Estimated by a model fitted to DFT

{"formula": "monoclinic HfO2", "case": "nearest-neighbor pair of manganese at a hafnium site and substitutional calcium on the hafnium sublattice", "xc": "ML-estimated HSE06", "Fermi-level-dependent binding energy at mid-gap [eV]": -0.16}